crystal; space group; case; theory; result
Ca2NbO3N; #36; 300 K; ML-r2SCAN; Wigner coherence term as a percentage of total κL 4.7
PaSbO4; #14; -; ML-r2SCAN; density of states effective mass for electrons 16.2 mₑ
Hf3Be6Fe9CoSi; #191; -; ML-r2SCAN; plasmonic quality factor −ε1/ε2 at 633 nm 0.15
In5RuPt2; #99; -; ML-r2SCAN; spectral width of the indefinite-permittivity range 0.000 eV